| Crystal | Method | Specific interface energy γ_i [J m⁻²] |
|---|---|---|
| ZnTe(110)/MoSi2 interface | ML-DFT-r2SCAN | 2.03 |
| AlN(0001)/Pt5Ga3 interface | ML-DFT-r2SCAN | 1.60 |
| c-BN(001)/K interface | ML-DFT-r2SCAN | 4.19 |
| β-Ga2O3(001)/Cu3Se2 interface | ML-DFT-r2SCAN | 1.34 |
| InGaP2(110)/Ti3Ir interface | ML-DFT-r2SCAN | -0.23 |
| ZnO(000-1)/V interface | ML-DFT-r2SCAN | -2.80 |
| AlAs(110)/La2Sn5 interface | ML-DFT-r2SCAN | 0.30 |
| CdS(10-10)/NbCr2 interface | ML-DFT-r2SCAN | 0.38 |
| AlN(0001)/HfC interface | ML-DFT-r2SCAN | 1.73 |
| AlGaN2(000-1)/MoSi2 interface | ML-DFT-r2SCAN | 1.95 |
| AlSb(110)/VRh3 interface | ML-DFT-r2SCAN | -0.03 |
| AlGaSb2(110)/HfN interface | ML-DFT-r2SCAN | 1.18 |
| β-Ga2O3(100)/Rh3Se8 interface | ML-DFT-r2SCAN | 1.46 |
| ZnTe(110)/NbCr2 interface | ML-DFT-r2SCAN | 1.08 |
| Nb3Au2 on CdTe(110) | ML-DFT-r2SCAN | 0.84 |
| 3C-SiC(100)/Zr2Rh interface | ML-DFT-r2SCAN | 1.15 |
| PtBi on InP(001) | ML-DFT-r2SCAN | 0.53 |
| IrSi on β-Ga2O3(-201) | ML-DFT-r2SCAN | 0.62 |
| 4H-SiC(0001)/YRh5 interface | ML-DFT-r2SCAN | -0.46 |
| GaN(000-1)/RhSb interface | ML-DFT-r2SCAN | 1.74 |
| Si(110)/Hf2Au interface, with segregated C | ML-DFT-r2SCAN | 0.42 |
| SiGe(110)/TiIr interface | ML-DFT-r2SCAN | 0.48 |
| Ga2AsSb(001)/Rh interface | ML-DFT-r2SCAN | -0.46 |
| Si(100)/Re interface, with segregated Hf | ML-DFT-r2SCAN | 0.74 |
| AlGaN2(000-1)/TiGa3 interface | ML-DFT-r2SCAN | 0.66 |
| 3C-SiC(100)/Pt3Si interface | ML-DFT-r2SCAN | 0.40 |
| c-BN(001)/Mg interface | ML-DFT-r2SCAN | 2.93 |
| AlSb(110)/CuAl interface | ML-DFT-r2SCAN | 1.08 |
| ScNi2Ga on CdZnTe2(110) | ML-DFT-r2SCAN | 0.08 |
| AuIn2 on InGaP2(001) | ML-DFT-r2SCAN | 0.74 |
| 6H-SiC(000-1)/LuB2 interface | ML-DFT-r2SCAN | 1.19 |
| ZnO(10-10)/OsB2 interface | ML-DFT-r2SCAN | 1.49 |